crystal & symmetry & system & functional & remark & result \\
\hline
TlO(OH) & P2_1/m & (100) facet, from the bulk band edges & ML-r2SCAN & - & E_vac − E_VBM 6.64 eV \\
TiCuAgGa & I-4m2 & - & ML-HSE06 & - & formation energy per atom -0.17 eV atom⁻¹ \\
NaW2O5(AsO4) & P2_12_12_1 & fluorine on the oxygen site, under the most favorable growth conditions for the defect & ML-r2SCAN with HSE06 band edges & further charges may be stable & E_form (E_F at midgap) -0.84 eV \\
amorphous As22W10Se68 & - & - & ML-r2SCAN & a learned potential made the glass & total dielectric constant (electronic + ionic) 10.6 \\
Ni4C3 & R3m & - & ML-r2SCAN & - & ρ(300 K) 36.7 micro-ohm cm \\
BeAl2SiN4 & Pmn2_1 & gallium interstitial & an ML model of the study of a defect (r2SCAN, against HSE06's band edges) & further charges may be stable & ΔE_f of the defect at midgap under optimal growth conditions for its formation 7.15 eV \\
Ac(SeO4)Cl & C2/m & - & ML-PBEsol & - & modulus of rigidity (G) 14.6 GPa \\
CuBiS(111) slab & Pn-3m & - & ML-r2SCAN & - & surface energy γ 0.22 J/m2 \\
CsBeVS3 & Pnma & absolute temperature 300 K & ML-r2SCAN+rVV10 & - & lattice thermal conductivity without isotope scattering 3.14 W/m-K \\
amorphous Si36Al33Sr31 oxynitride with 39% N & - & - & ML-r2SCAN & a learned potential made the glass & total dielectric constant (electronic + ionic) 10.1 \\
ORu3B2 & P6/mmm & (0001) surface & ML-r2SCAN & - & electron work function 5.67 eV \\
Ti5Al4(10-12) slab & P6_3/mcm & - & ML-r2SCAN & - & electron work function 4.01 eV \\
V2WO8 & Cm & fluorine on the oxygen site & ML-r2SCAN with HSE06 band edges & further charges may be stable & (1+/0) defect level above the top of the valence band 2.34 eV \\
Ru2Si on CdTe(001) & - & - & ML-r2SCAN & - & specific interfacial energy 1.30 J/m2 \\
Nb(110)/MoSi2(001) interface & - & - & ML-r2SCAN+rVV10 & this method failed a lab check & separation work 4.48 J/m2 \\
InGaAs (In fraction 0.5625)/In0.25Al0.5Ga0.25As0.0625P0.9375, (001) orientation, at the in-plane lattice constant of GaAs & - & - & ML-HSE06 + SOC & this method failed a lab check & valence-band edge of In0.5625Ga0.4375As above that of In0.25Al0.5Ga0.25As0.0625P0.9375 0.84 eV \\
Ti3AlC2 on BeTe(001) & - & - & ML-r2SCAN & - & specific interfacial energy -0.64 J/m2 \\
amorphous Te50Ba38Mg12 oxide & - & - & ML-r2SCAN+rVV10 & a learned potential made the glass & elastic modulus 35.6 GPa \\
Sb & Cmce & dilute Sc solute & ML-r2SCAN+rVV10 & - & E_sol relative to the pure solute element -1.06 eV \\
Ba2PbO3(001) slab & Immm & from the bulk band edges & ML-r2SCAN & - & E_vac − E_VBM 3.04 eV \\
Cr(110)/Si-terminated W5Si3(110) interface & - & - & ML-r2SCAN+rVV10 & this method failed a lab check & separation work 3.98 J/m2 \\
non-crystalline In2O3–GeO2–HfO2 (29 mol% In2O3, 46.5 mol% GeO2, 24.5 mol% HfO2) & - & - & ML-r2SCAN+rVV10 & a learned potential made the glass & E_form -2.16 eV atom⁻¹ \\
Sn16TeS31 & R3m & - & ML-r2SCAN and HSE06 & - & low-frequency dielectric constant 12.7 \\
HfTi3Si8O24 & Pbcn & - & ML-r2SCAN & - & formation energy per atom -3.15 eV atom⁻¹ \\
Co (cobalt) & Fm-3m & dilute-limit Sr incorporation & ML-r2SCAN & - & E_sol relative to the pure solute element 4.65 eV \\
KTi2I6 & P-1 & - & ML-r2SCAN+U+rVV10 & - & electron band mass 8.7 mₑ \\
non-crystalline SnO2–ZrO2–P2O5 (56 mol% SnO2, 29.7 mol% ZrO2, 14.3 mol% P2O5) & - & - & ML-r2SCAN & a learned potential made the glass & total dielectric constant (electronic + ionic) 12.7 \\
VCu9Se8S2 & P31m & - & ML-r2SCAN+rVV10 & - & K_0 62 GPa \\
AgNiSbSe3 & P2_12_12_1 & nickel on the antimony site & ML-r2SCAN with HSE06 band edges & further charges may be stable & (0/1-) defect level above the top of the valence band 0.67 eV \\
amorphous Zn46Sn30Zr20Ag4 oxide & - & - & ML-r2SCAN+rVV10 & a learned potential made the glass & E_form -2.10 eV atom⁻¹ \\
ErCuS2 & Pnma & interstitial sulfur & ML-r2SCAN+rVV10 with HSE06 band edges & further charges may be stable; 4f levels left out & (1+/0) defect level above the top of the valence band 0.35 eV \\
SrHfO3/Sr0.5Pb0.5Hf0.75Sn0.25O3 on KNbO3(001) & - & - & an ML model of a dielectric-dependent hybrid + SOC & this method failed a lab check & valence-band edge of SrHfO3 above that of Sr0.5Pb0.5Hf0.75Sn0.25O3 -1.08 eV \\